| Crystal | Symmetry | System | Method | Remark | Result |
|---|---|---|---|---|---|
| a-Sb–Te–S (49 at.% Sb, 24 at.% Te and 27 at.% S) | - | - | ML-r2SCAN+rVV10 | a learned potential made the glass | Young's modulus 22 GPa |
| S8H8FNbO2 | P21/c | - | ML-r2SCAN+rVV10 | - | mean electron mass 7 electron masses |
| Mg4In5 | R-3m | - | ML-r²SCAN | - | bulk modulus 46 GPa |
| Ag4Bi4O4Te5 | I4/mmm | - | ML-r2SCAN+rVV10 | - | energy of formation -0.5 eV per atom |
| Ag2CrRu5B2 | P4/mbm | V_{Ru}^0 defect, Ru-rich limit | ML-r²SCAN | - | defect formation energy 1.5 eV |
| InNbBO3N | P3 | (10-10) surface | ML-r²SCAN | - | surface energy 0.9 J/m² |
| Mg (0001) [P63/mmc]/GaF3 (10-14) [R-3c] | - | - | ML-r2SCAN+rVV10 | this method failed a lab check | work of separation 1.9 J/m² |
| Al0.375Ga0.625As0.5625Sb0.4375/GaAs1−xSbx (x = 0.4375) heterojunction, (001) orientation, at the in-plane lattice constant of InP | - | - | ML-HSE06 + SOC | this method failed a lab check | electron barrier from the first layer into the second -0.3 eV |
| a-MgSiOx (Mg:Si = 57:43) | - | - | ML-r2SCAN+rVV10 | a learned potential made the glass | Young's modulus 103 GPa |
| Li16Po7O | P3212 | - | ML-r2SCAN+rVV10 | - | predicted band gap 2.1 eV |
| amorphous SiO2/HfO2 with an oxide layer of 50% Ag and 50% Ce | - | - | ML-r²SCAN | a learned potential made the glass; this method failed a lab check; the HfO2 is largely crystalline | threshold shift -0.67 V |
| a-Ge–Te–Se (14 at.% Ge, 72 at.% Te and 14 at.% Se) | - | - | ML-r2SCAN with HSE06's shift | a learned potential made the glass; this method failed a lab check | predicted Tauc gap 0.7 eV |